Estimates, from a fitted model

# ML-estimated formation enthalpy [eV/atom]; ML-estimated mean atomic volume [Å³]; ML-estimated shear modulus [GPa]; ML-estimated polycrystalline bulk modulus [GPa]
AuGe: -0.01, 18.7, 27, 95
CeSnO4: -2.9, 12.9, 75, 186
AlMg: -0.03, 19.6, 22, 52
BiFe: 0.14, 21, 33, 58
Al8B4Er: -0.26, 13.6, 76, 117
Sb3TaZn2: -0.17, 25, 29, 56
Gd6Mg23 (Fm-3m, #225): -0.10, 25, 22, 40.9
Ir3Li8O12S: -1.8, 9.6, 39, 84